- DyLaO3 (space group Pnma): ML-r2SCAN+U specific heat at constant volume at 298 K 0.301 kJ/(kg K)
- MgAs2S4 (space group #12): ML-r2SCAN+rVV10 specific heat at constant volume at 298 K 0.521 kJ/(kg K)
- Ba2MgO6 (space group #4): ML-r²SCAN specific heat at constant volume at 298 K 0.459 kJ/(kg K)
- W9MnMg2 (space group #123): ML-r²SCAN specific heat at constant volume at 298 K 0.159 kJ/(kg K)
- NbCuTe2 (space group #11): ML-r²SCAN specific heat at constant volume at 298 K 0.231 kJ/(kg K)
- PdLi2F6 (space group #164): ML-r²SCAN specific heat at constant volume at 298 K 0.767 kJ/(kg K)
- PuAg2BaS4 (space group #23): ML-r2SCAN+rVV10 specific heat at constant volume at 298 K 0.262 kJ/(kg K)
- Ni3Hf2TiO9 (space group P-3m1): ML-r²SCAN specific heat at constant volume at 298 K 0.398 kJ/(kg K)